# Machine-learning estimates for known or invented materials (not simulated directly)

KAgTa₂Si₄O₁₄(010) surface (Pc)
functional: ML-r²SCAN
ionization energy: 6.4 eV

Ge₃O(CO₄) (I4/mcm), (112)-oriented surface
functional: ML-r²SCAN
ionization energy: 5.9 eV